Surrogate-model predictions

Q: What does estimated r2SCAN+rVV10 give for PdP2O6(210)/SrCl2(111)?
A: The work of separation is 1 J/m².